A machine-learned model estimated all of the following values to approximate the stated functional; they are not calculations or measurements. Some random noise has been added.

What does ML-estimated HSE06 give for the complex binding energy for neutral defects (energy cost of separating the pair) of Zn on Ge's site next to interstitial Cu in zinc-blende SiGe (F-43m, an ordered alloy)? about 1.7 eV.
Applied to bromine replacing oxygen next to vanadium at an interstitial site in hexagonal lanthanum oxide (P-3m1), ML-estimated HSE06 gives the binding energy (neutral defects, energy released on pairing) as -0.9 eV.
ML-estimated r2SCAN predicts the segregation energy (best interface site versus semiconductor bulk, negative values favour pile-up) for the C_Si substitutional defect at the ditantalum boride/silicon (100) interface (remark: an idealized interface) to be -0.5 eV.
If you need the cumulative binding energy for a vacancy with two Sb and one As on neighbouring lattice sites in diamond-cubic Ge (Fd-3m) (remark: all defects neutral), ML-estimated HSE06 gives 4.81 eV.
At the ML-estimated r2SCAN level, the bulk-to-interface transfer energy (dopant energy at the best interface site minus that in the semiconductor) for the HfRh/silicon (100) heterointerface hosting B on the Si sublattice (remark: an idealized interface) is -0.8 eV.
For reference, the ML-estimated HSE06 total binding energy (neutral cluster relative to all its separate neutral parts, positive if bound) for a vacancy with three C and one Zn on neighbouring lattice sites in diamond cubic silicon (Fd-3m) is 3.1 eV.
